However they are worded, all statements below give machine-learned estimates of the named method's results, not calculations or measurements. Some random noise has been added.

Next is the Ta_B substitutional defect and S at a site normally held by As on neighbouring sites in zinc-blende BAs, where ML-estimated HSE06 puts the binding energy (energy released when two neutral defects form a neutral pair) at 1.60 eV.
Note on N on the Si sublattice at an interface site in the Pb/SiGe(110) stack (remark: an idealized interface): interfacial segregation energy with ML-estimated r2SCAN is -1.8 eV.
In the case of a defect pair in SiGe with the Be-on-Ge substitution next to an interstitial W atom, the binding energy (neutral pair relative to its separate neutral parts, positive if bound) from ML-estimated HSE06 is 1.7 eV.
The dopant segregation energy (positive if the dopant prefers the semiconductor interior to every interface site) that ML-estimated r2SCAN assigns to Be occupying one Si site at the boundary between Si(001) and a film of Rh2Ge (remark: an idealized interface) is about -2.5 eV.
The table lists the ML-estimated r2SCAN+rVV10 film-substrate work of separation (including relaxation, with the impurity remaining on the surface where it is more stable) for Ru(0001) in contact with IrSi(011) (MnP structure) across an interface containing an amount of N equivalent to 0.58 ML (remark: this method has passed no lab check, and failed one on pairs that react) as 2.13 J/m².
If ML-estimated r2SCAN is used for substitutional Zn at the Zn/Si(111) interface (remark: an idealized interface), the resulting minimum segregation energy (interface minus semiconductor interior, at the most favourable site) is -1.4 eV.
With the ML-estimated r2SCAN functional, the segregation energy per atom (most stable interface position minus a position inside the semiconductor) for the Zr interstitial at the Re/Si(001) interface (remark: an idealized interface) works out to -3.59 eV.
Question: For Ni(111)/Ti-ended 312 MAX-type Ti3AlC2(0001) with S impurities at 1.4e15 cm⁻² between film and substrate (remark: not checked against measurements), what is the interfacial work of separation (both surfaces relaxed, impurity retained by the one that binds it more strongly) in ML-estimated r2SCAN? Answer: 2.8 J/m2.
For an interstitial Cu atom in the first coordination shell of S at a site normally held by F in CaF2, the binding energy (cost of moving the two defects far apart, all species neutral) at the ML-estimated HSE06 level of theory is about 5.78 eV.
The ML-estimated r2SCAN data give the segregation energy (minimum dopant energy over interface sites minus its energy within the semiconductor) for Zr at an interstitial site at the interface of K on SiGe(110) (remark: an idealized interface) as about -2.1 eV.
The relaxed separation work that ML-estimated r2SCAN+rVV10 assigns to Cr(110) on SiO2(111) (α-cristobalite structure) with 1.9 P atoms per square nanometre where the two meet (remark: this method failed a lab check: a work of adhesion's change between two substrates) is 1.06 J/m2.
ML-estimated HSE06 | a pair of adjacent defects in GeO2 (P42/mnm) comprising interstitial Cl and a single As atom replacing Ge | binding energy (energy released when two neutral defects form a neutral pair) | 2.48 eV
The table lists the ML-estimated HSE06 binding energy (cost of moving the two defects far apart, all species neutral) for a defect pair in Ge with an interstitial Au atom next to Na on the Ge sublattice as about 3.5 eV.
Here the neutral-pair binding energy for the nearest-neighbour configuration of the H_O substitutional defect and an interstitial Au atom in ZrO2 is given by ML-estimated HSE06 as 1.7 eV.
